{"formula": "amorphous Y0.6Si0.4O1.7 on GaAs", "xc": "ML-r2SCAN with hybrid band edges", "remark": "a learned potential made the glass; this method failed a lab check", "electron barrier [eV]": 2.5}
{"formula": "Rb₃La₃NpSe₈", "sg": "R3̄m", "xc": "ML-r2SCAN+rVV10", "mean electron mass [m_e]": 7}